Neural-network predictions for real and hypothetical materials.

K₃Li₁₀Al₆As₅S₂₀ (space group P2₁), neutral sulfur monovacancy by ML-r2SCAN+rVV10 -> vacancy-induced change in total magnetic moment -0.005 μ_B